Estimates, from a fitted model

Each compound, then its ML-estimated melting point [K]
thulium iodide (TmI) | 1484
silver yttrium sulfide (AgYS$_2$) | 1456
NaNdAl4Se8 (space group Fddd) | 1286
potassium cesium bromide (K$_{0.2}$Cs$_{0.8}$Br) | 879
Tb$_2$GeC$_2$I$_3$Br$_2$ | 987
LiIn9O14 | 1907
La$_3$Ga$_5$ intermetallic | 1619
Be$_3$PF$_{11}$ | 467